At the ML-r²SCAN+U+rVV10 and HSE06 level, C10H16PdO10 [P-1] shows a static k value of 3.99.